Machine-learning estimates, not calculations

With ML-estimated r2SCAN, we obtain for diffusion of interstitial bromine in corundum alumina (q = +3) a migration barrier of 2.81 eV.

With ML-predicted HSE06, we obtain for diffusion of interstitial zinc in β-silicon nitride (q = +2) a migration barrier of 0.1 eV.

With ML-estimated r2SCAN, we obtain for diffusion of interstitial palladium in diamond-cubic carbon (q = +2) a migration barrier of 3.3 eV.

With ML-predicted HSE06, we obtain for diffusion of interstitial nitrogen in indium phosphide (q = -1) a migration barrier of 1.7 eV.